These calculated values have been blurred a little, so none is exact.

Note on the (C_i + Al_C) complex in diamond (carbon) (remark: Al_C–C_i(+2) has rearranged away from the named sites): transition level above valence band (+2/0) with approximate HSE06 is about 1.23 eV.
The approximate HSE06 value of the migration barrier (in all three dimensions) for the In–vacancy pair moving on the Si sublattice in silicon (Fd-3m, diamond-cubic, neutral, unpaired electrons: 1) is 2.46 eV.
According to approximate HSE06 + spin-orbit coupling, the electron barrier from the first layer into the second for an InSb/ZnMgTe (Zn content 18.75%) heterostructure on InSb(110) (remark: this method failed a lab check: barrier for electrons) equals 1.1 eV.
When As hopping between interstitial positions in germanium dioxide (P3_121, α-quartz, -1 charge state) is treated with approximate r2SCAN, the migration barrier (at least along [0 0 1]) is about 2.20 eV.
Here the unrelaxed work of separation for the crystalline CuPt/a-ZrO2 interface, interfacial oxygen 4.5 nm⁻² (remark: a learned potential made the glass) is given by approximate r2SCAN as about 1.78 J/m².
The predicted segregation energy (from the interior of In0.5Al0.5As) for the S-on-As substitutional defect at the interface of In0.5Al0.5As on (001)-oriented In0.5Ga0.5As (impurity sheet density 0.72×10¹⁴ cm⁻²), using approximate r2SCAN, is -0.02 eV.
Result for La on Hf's site next to S on O's site in monoclinic HfO2 (P21/c) (remark: La_Hf–S_O(+5) may not be converged; the host may rearrange around La_Hf–S_O(+3); the host may rearrange around La_Hf–S_O(+5); a level of La_Hf–S_O may be missing), approximate HSE06 level, transition level below conduction band (+5/+3): 4.68 eV.
For the upper bound on the migration barrier (in all three dimensions) for N migration by the interstitial mechanism in SnO2 (P42/mnm, rutile, charge +3), the approximate r2SCAN value is 1.1 eV.
The shift of the electron barrier for selenium incorporated in the film on the Si site surrounded by 4 Ti and 2 Si atoms (site 2) in wide sample 3 of silicon contacted with amorphous Ti0.50Si0.50, according to approximate r²SCAN (VASP, relaxed), is about 0.0 eV.
In this work, the metastable transition level above valence band (+1/0) for F on O's site next to interstitial H in wurtzite BeO (P63mc) at the approximate HSE06 level is 3.4 eV.
For the YAlO3(100) (Pnma)/GdAlO3(100) (Pnma) interface (remark: 4f levels left out), the conduction offset (film less substrate) expected from approximate r²SCAN+rVV10 with HSE06 band edges is about -0.14 eV.
As for the crystalline Ta3Ag/a-ZrO2 interface (remark: a learned potential made the glass), the unrelaxed work of separation with approximate r2SCAN comes out at about 3.28 J/m².
Question: For the (H_i + N_O) complex in cubic yttrium oxide (Ia-3), what is the binding energy (positive if they attract) (between neutral defects) in approximate HSE06? Answer: about 4.6 eV.
Density functional theory with approximate r²SCAN (VASP, relaxed, k points: 4) puts the segregation energy from the bulk for a substitutional gallium impurity at the amorphous-Co0.50Si0.50-on-Si contact (sample 1, atomic plane 1, Si site 2, first shell of 3 Co and 4 Si) at -0.82 eV.
For the segregation energy (from the interior of Si) of Br as an interstitial at the interface of Si0.75Ge0.25 on Si(001) (1.69×10¹⁴ per cm²) (remark: the alloy is an ordered stand-in), approximate r2SCAN yields -0.21 eV.
